Q: What does ML-r2SCAN+rVV10 give for C10H6F4I2N2S [P-1]?
A: The effective mass of a hole (m*_h) is 5 m_e.

Q: What does ML-r2SCAN+U give for monoclinic NZrO4Cl [#12]?
A: The bulk modulus B is 44 GPa.

Q: What does an ML model of a dielectric-dependent hybrid + SOC give for the β-Al0.75In0.5Ga0.75O3/β-(InxGa1−x)2O3 (x = 0.125) interface, pseudomorphic on β-Ga2O3(010) (remark: this method failed a lab check)?
A: The conduction band lineup (β-In0.25Ga1.75O3 measured from β-Al0.75In0.5Ga0.75O3) is -0.2 eV.

Task: estimate the ML-r2SCAN meta-GGA result for LuAu3C3 [P63/mmc] (remark: without LO-TO splitting).
Answer: highest Γ-point phonon frequency 1384 1/cm